Predictions of a model fitted to DFT.

When two-layer Ca2CuO2I2 is calculated with ML-r2SCAN+rVV10 (remark: this method failed a lab check), the ideal work of separation is 0.254 J m⁻².
When bilayer CuFeP2Se6 is calculated with ML-r2SCAN+rVV10 (remark: this method failed a lab check), the ideal work of separation is 0.281 J m⁻².